Surrogate-model predictions

According to estimated HSE06, interstitial Fe next to interstitial Mn in diamond cubic Si (Fd-3m) (remark: shallow levels aren't counted) has a transition level above valence band (+2/+1) of 0.34 eV.

According to ML-HSE06, a substitutional aluminum impurity at the silicon site neighboring a substitutional tin impurity at the silicon site in β-silicon nitride (P63/m, hexagonal) (remark: shallow levels aren't counted) has a transition level above valence band (-1/-3) of 4.64 eV.

According to ML-HSE06, a substitutional chlorine impurity at the nitrogen site neighboring interstitial chromium in h-boron nitride (P63/mmc, hexagonal) (remark: shallow levels aren't counted) has a transition level above valence band (+1/0) of 3.85 eV.

At the ML-HSE06 level, a substitutional beryllium impurity at the hafnium site neighboring a substitutional indium impurity at the hafnium site in monoclinic hafnium oxide (P21/c, monoclinic) (remark: shallow levels aren't counted) shows a transition level above valence band (+1/0) of 0.64 eV.

At the surrogate HSE06 level, a substitutional copper impurity at the gallium site neighboring a substitutional titanium impurity at the gallium site in wurtzite gallium nitride (P63mc, hexagonal) (remark: shallow levels aren't counted) shows a transition level above valence band (+1/0) of 0.25 eV.

According to surrogate HSE06, Ba on Ti's site next to Na on Ti's site in anatase TiO2 (I41/amd) (remark: shallow levels aren't counted) has a transition level above valence band (-3/-5) of 2.04 eV.

According to ML-estimated HSE06, La on Al's site next to P on O's site in alpha-Al2O3 (R-3c) (remark: shallow levels aren't counted) has a transition level above valence band (+3/+1) of 2.32 eV.